# Learned estimates of DFT results for known or invented materials

[ML-r²SCAN] LaSi/GaSb (001): specific interface energy γi = -0.47 J m-2
[ML-r²SCAN] TiSi2 on AlGaSb2(001): specific interface energy γi = 1.26 J m-2
[ML-r²SCAN] ScIr2/Cd2SeTe (110): specific interface energy γi = 0.43 J m-2
[ML-r²SCAN] HfOs on CdS(0001): specific interface energy γi = 0.22 J m-2
[ML-r²SCAN] Pd5In3/Si (110): specific interface energy γi = 0.30 J m-2
[ML-r²SCAN] TiCu2Al on N-terminated diamond(110): specific interface energy γi = 4.72 J m-2
[ML-r²SCAN] BeAu/AlN (000-1): specific interface energy γi = 1.12 J m-2
[ML-r²SCAN] Hf2Ga3/Si (110), with Ga segregated at the interface: specific interface energy γi = 0.76 J m-2
[ML-r²SCAN] Pt2Te3 on GaP(110): specific interface energy γi = 0.65 J m-2
[ML-r²SCAN] GdB6 on Si(001), with segregated Au: specific interface energy γi = 1.12 J m-2
[ML-r²SCAN] Y/AlGaAs2 (001): specific interface energy γi = -3.13 J m-2
[ML-r²SCAN] AgZn/InP (110): specific interface energy γi = 0.67 J m-2
[ML-r²SCAN] Au3Cu/AlGaN2 (10-10): specific interface energy γi = 1.71 J m-2
[ML-r²SCAN] HfGe on AlGaN2(10-10): specific interface energy γi = 0.72 J m-2
[ML-r²SCAN] AuGa2/AlGaN2 (10-10): specific interface energy γi = 1.37 J m-2
[ML-r²SCAN] GdSi/c-BN (001): specific interface energy γi = 3.20 J m-2